# Approximate values from a learned model

formula & symmetry & theory & zero-frequency electronic birefringence Δn(0) \\
\hline
Mo2CdTiLa2N8 & R-3m & ML-r2SCAN shifted to the HSE06 gap & 0.192 \\